A fitted model's guesses for known or invented materials:

compound; space group; theory; result
monoclinic Sc2MgRuO6; P21/c, no. 14; ML-DFT-HSE06; electronic part of the relative permittivity (ε_el) 4.84
monoclinic Lu4Mg3Zn3Te12; Pm, no. 6; ML-DFT-r2SCAN; r2SCAN-calculated ε_inf 7.28